Machine-learning estimates, not calculations

At the ML-estimated HSE06 level, C_O–Fe_Al in α-Al₂O₃ [R-3c] shows a complex binding energy (C_O••• + Fe_Al× -> (C_O–Fe_Al)•••, energy released on pairing) of 1.52 eV.

According to ML-estimated HSE06, Ge_Si–Niᵢ in diamond cubic Si has a complex binding energy (neutral pair from neutral constituents, energy released on pairing) of -0.07 eV.

According to ML-predicted HSE06, Ga_Si–N_Si in 4H-SiC has a complex binding energy (Ga_Si′ + N_Si× -> (Ga_Si–N_Si)′, energy released on pairing) of 0.22 eV.

According to ML-estimated HSE06, Sb on Si's site next to interstitial Cu in HfSiO4 [I41/amd] (remark: shallow levels aren't counted) has a (2+/0) defect level above the top of the valence band of 4.09 eV.

At the ML-estimated HSE06 level, Y_In–Zn_In in bixbyite In₂O₃ (remark: shallow levels aren't counted) shows a (+/0) defect level above the top of the valence band of 0.59 eV.

According to estimated HSE06, C_O–W_Hf in monoclinic HfO₂ [P2₁/c] has a complex binding energy (Fermi level at the host's own trapped hole's level, energy released on pairing) of -2.31 eV.

According to ML-predicted HSE06, Bi_Ge–F_Ge in diamond-cubic Ge [Fd-3m] has a complex binding energy (neutral pair from neutral constituents, energy released on pairing) of 1.69 eV.

According to ML-estimated r²SCAN, Nb migration by the vacancy mechanism in La2O3 [P-3m1] (hexagonal, on La's site, paired with a vacancy of La, charge -1) has a migration barrier of 2.39 eV.

At the ML-HSE06 level, Mo on Zr's site next to interstitial Cr in monoclinic ZrO2 [P21/c] (remark: shallow levels aren't counted) shows a (2+/+) defect level above the top of the valence band of 3.02 eV.

At the estimated HSE06 level, Li_Ga–Clᵢ in β-Ga₂O₃ [C2/m] shows a complex binding energy (Fermi level at the host's own trapped hole's level, energy released on pairing) of 1.33 eV.

At the ML-predicted HSE06 level, P_Si–Naᵢ in zinc-blende SiGe [F-43m] (long-range-ordered alloy) shows a complex binding energy (P_Si• + Naᵢ• + 2 e⁻ -> (P_Si–Naᵢ)×, energy released on pairing) of 0.18 eV.

According to ML-estimated HSE06, Fe_Al–Na_Al in wurtzite AlN (remark: shallow levels aren't counted) has a (-/2-) defect level above the top of the valence band of 1.91 eV.